Estimated by a model fitted to DFT

- TiN, diffusion of the Cu_N-v_N complex: ML-r2SCAN meta-GGA migration barrier 3.47 eV
- GaN, diffusion of the Se_N-v_N complex, q=+2: estimated r2SCAN meta-GGA migration barrier 4.26 eV
- ZnSe, Ru hopping between interstitial positions, q=+2: estimated r2SCAN meta-GGA migration barrier 1.13 eV
- orthorhombic Si2N2O (Cmc21, no. 36), Ru hopping between interstitial positions, q=+3: surrogate r2SCAN meta-GGA migration barrier 0.88 eV
- ZnO, diffusion of the Ti_Zn-v_Zn complex, q=0: surrogate r2SCAN meta-GGA migration barrier 1.46 eV
- bixbyite Y2O3 (Ia-3, no. 206), diffusion of the Cl_O-v_O complex, q=-1: estimated HSE06 hybrid DFT migration barrier 3.17 eV
- bulk 2H-MoS2 (P63/mmc, no. 194), Si hopping between interstitial positions, q=+4: ML-predicted r2SCAN meta-GGA migration barrier 1.55 eV
- 3C-SiC (F-43m, no. 216), P hopping between interstitial positions, q=+1: ML-estimated HSE06 hybrid DFT migration barrier 1.85 eV
- HfO2 (Pca21), Mn migration by the interstitial mechanism, polar orthorhombic, charge +1: surrogate r2SCAN meta-GGA migration barrier 2.35 eV
- zinc-blende BAs (F-43m, no. 216), Hf hopping between interstitial positions, q=0: ML-estimated HSE06 hybrid DFT migration barrier 2.61 eV
- CaF2 (Fm-3m), Nb migration by the interstitial mechanism, fluorite-type, charge +3: surrogate r2SCAN meta-GGA migration barrier 2.39 eV
- β-Ga2O3 (C2/m, no. 12), diffusion of the I_O-v_O complex, q=+3: ML-predicted r2SCAN meta-GGA migration barrier 2.47 eV
- tetragonal ZrO2 (P42/nmc, no. 137), Pt hopping between interstitial positions, q=+2: surrogate r2SCAN meta-GGA migration barrier 2.23 eV
- HfZrO4 (Pc), Cu migration by the interstitial mechanism, ordered ferroelectric, charge +2: ML-predicted r2SCAN meta-GGA migration barrier 1.78 eV
- ordered zinc-blende SiGe (F-43m, no. 216), Nb hopping between interstitial positions, q=+1: estimated HSE06 hybrid DFT migration barrier 1.87 eV
- wurtzite BeO (P63mc, no. 186), Ti hopping between interstitial positions, q=0: estimated HSE06 hybrid DFT migration barrier 1.18 eV